Machine-learning estimates, not calculations

## P213 CoSi(100) on F-43m TaRuSb(100)
ML-r2SCAN+rVV10 results
remark: this method failed a lab check: work of separation
work of separation: 3.01 J/m²

## BaHI(001) (P4/nmm)/TeO3(10-11) (R-3c) junction
ML-r2SCAN+rVV10 results
work of separation: 0.66 J/m²

## CuZn(110) on Sc-ended ScB2(11−21) (aluminium diboride structure)
ML-r2SCAN+rVV10 results
remark: this method has passed no lab check, and failed one on pairs that react
work of separation: 2.09 J/m²

## Er(0001) (P63/mmc)/BaAgSb(10-10) (P63/mmc) junction
ML-r2SCAN+rVV10 results
remark: this method failed a lab check: work of separation
work of separation: 1.23 J/m²

## V2AlC(10-10) (P63/mmc)/Ag3AsSe3(11-20) (R3c) junction
ML-r2SCAN+rVV10 results
remark: this method failed a lab check: work of separation
work of separation: 1.33 J/m²

## InBi(102) (P4/nmm)/HfO2(011) (Pbca) junction
ML-r2SCAN+rVV10 results
remark: this method failed a lab check: work of separation
work of separation: 0.7 J/m²

## IrSi(101) (Pnma)/CsPbF3(100) (Pm-3m) junction
ML-r2SCAN+rVV10 results
remark: this method failed a lab check: work of separation
work of separation: 0.9 J/m²

## AlGaN2(010) (Pmc21) [wurtzite (10-10)]/InS(101) (Pnnm) junction
ML-r2SCAN+rVV10 results
work of separation: 1.52 J/m²

## VTc(110) (Pm-3m)/La2O3(0001) (P-3m1) junction
ML-r2SCAN+rVV10 results
remark: this method failed a lab check: work of separation
work of separation: 1.69 J/m²

## CuZn(110) on WB(112) (α-MoB structure)
ML-r2SCAN+rVV10 results
remark: this method has passed no lab check, and failed one on pairs that react
work of separation: 3.2 J/m²

## MgF2(100) (P42/mnm)/NaI(100) (Fm-3m) junction
ML-r2SCAN+rVV10 results
work of separation: 0.46 J/m²

## TaN(11-20) (P-6m2)/LaOCl(001) (P4/nmm) junction
ML-r2SCAN+rVV10 results
remark: this method failed a lab check: work of separation
work of separation: 0.71 J/m²